| formula | space group | system | theory | remark | defect's formation energy in mid-gap, under the growth that favours it [eV] |
|---|---|---|---|---|---|
| BaTi6O13 (barium titanium oxide) | P-1 | C_O center | an ML model of the study of a defect (r²SCAN, against HSE06's band edges) | further charges may be stable | 1.44 |